Estimates from a network trained on simulations for possibly hypothetical materials (not simulated directly)

1. CaO2 (space group C2/c), Cl on O's site: ML-hybrid DFT (HSE06) (remark: further charges may be stable) (+/0) defect level above the top of the valence band 1.54 eV
2. CuHPO$_{4}$ (space group R-3): ML-hybrid DFT (HSE06) electronic contribution to the dielectric constant 2.66
3. Ba$_{7}$YPd$_{8}$ (11-20) (space group R3): ML-DFT (r2SCAN) surface energy per unit area 0.53 J/m2
4. crystalline NiAlN2 on amorphous ZrO2 with 7 O/nm² between them: ML-DFT (r2SCAN) (remark: a learned potential made the glass) unrelaxed work of separation 3.69 J/m2